Learned estimates of DFT results for materials that may not exist (not calculations).

ML-DFT (r2SCAN) gives spinel Hf3N4 (300 K) a lattice contribution to thermal conductivity in the isotopically pure limit of 12.8 W/(m K). ML-r2SCAN+rVV10 gives N18 Na3 Sr7 Ta3 Ti3 V2 (#129) a mean κ_lat at 300 K with no phonon–isotope scattering (r2SCAN phonon BTE) of 5.0 W/(m K). ML-r2SCAN+rVV10 gives ordered Ga0.5Al0.5P (#156) (300 K) a lattice contribution to thermal conductivity in the isotopically pure limit of 66 W/(m K). ML-DFT (r2SCAN) predicts that BaPr2ZnS5 (I4/mcm) has a mean κ_lat at 300 K with no phonon–isotope scattering (r2SCAN phonon BTE) of 1.38 W/(m K). ML-r2SCAN+rVV10 gives ordered BaSe0.2S0.8 (#71) (temperature: 300) a mean κ_lat at 300 K with no phonon–isotope scattering (r2SCAN phonon BTE) of 5.1 W/(m K). ML-r2SCAN+rVV10 predicts that Al2 In4 S9 (#165) has a mean κ_lat at 300 K with no phonon–isotope scattering (r2SCAN phonon BTE) of 2.98 W/(m K). ML-DFT (r2SCAN) gives SrCaB12Se8N8 (C2) (temperature: 300) a mean κ_lat at 300 K with no phonon–isotope scattering (r2SCAN phonon BTE) of 7.9 W/(m K). ML-r2SCAN+rVV10 gives Bi1 Li2 Tl1 (#225) (300 K) a lattice contribution to thermal conductivity in the isotopically pure limit of 1.42 W/(m K).